Here we consider Cu0.93Ag0.07Al5S8, which has an ML-estimated direct gap of 2.8 eV. Here we consider CuSb2, which has an ML-estimated specific electrical resistance of 30.4 μΩ cm. Here we consider ZnCu1.88Ag0.12SnS4, which has an ML-estimated energy gap of 1.4 electron volts. Here we consider O6Si2V, which has an ML-estimated enthalpy of formation of -2.9 eV/at..